Estimated by a model fitted to DFT

crystal; functional; remark; work of separation [J/m²]
FeB-type titanium monoboride (001) on a cubic strontium titanate (100) substrate; ML-estimated r²SCAN+rVV10; this method failed a lab check: work of separation; 2.84
hexagonal tantalum diboride (10-11) on a rhombohedral RbNdSe2 (10-11) substrate; ML-estimated r²SCAN+rVV10; this method failed a lab check: work of separation; 0.62
L12 NbRh3 (111) on an α-Tl (0001) substrate; ML-estimated r²SCAN+rVV10; -; 2.38
P63/mmc TiSe(10-10) on P4/mbm Ta3B2(111); ML-estimated r²SCAN+rVV10; -; 2.76
tetragonal cadmium tin phosphide (110) on a cubic gallium arsenide (110) substrate; ML-estimated r²SCAN+rVV10; -; 1.66
tetragonal zirconium dihydride (112) on a cubic rubidium bromide (100) substrate; ML-estimated r²SCAN+rVV10; this method failed a lab check: work of separation; 0.72
MgCu2-type ZrW2 (100) on a CsCl-type VTc (110) substrate; ML-estimated r²SCAN+rVV10; -; 4.94
Pm-3m PrCd(100) on I4/mmm TiAl3(101); ML-estimated r²SCAN+rVV10; -; 2.6
tetragonal titanium hydride (101) on a L12 PaIr3 (100) substrate; ML-estimated r²SCAN+rVV10; -; 3.49
Pm-3m YbIn(110) on P4/nmm BiOCl(001); ML-estimated r²SCAN+rVV10; this method failed a lab check: work of separation; 0.72
orthorhombic tin sesquisulfide (001) on a B1 sodium hydride (100) substrate; ML-estimated r²SCAN+rVV10; -; 0.27
osmium (0001) on a sodium fluoride (110) (rock salt structure) substrate; ML-estimated r²SCAN+rVV10; this method failed a lab check: a work of adhesion's change between two substrates; 0.6